| Formula | Symmetry | Theory | Least unscreened plasma energy over polarisations [eV] |
|---|---|---|---|
| tetragonal Ca2ScBi2 | P4/mbm | ML-r²SCAN | 1.24 |